{"formula": "Cu6AgH6S7O24", "sg": "P21/c", "xc": "ML-r2SCAN+rVV10 and r2SCAN", "intensity of the strongest IR band [km/mol]": 6230}
{"formula": "Ti2Mn2CdSnO8", "sg": "P-1", "xc": "ML-DFT-r2SCAN", "vibrational free energy F_vib at T = 1000 K [meV/atom]": -248}
{"formula": "LiFr3Ir2O9", "sg": "P63/mmc", "xc": "ML-DFT-r2SCAN", "degree of spin polarization of the current [%]": 97}
{"formula": "TiW2O8", "sg": "P2/c", "xc": "ML-DFT-r2SCAN", "n": 2.30}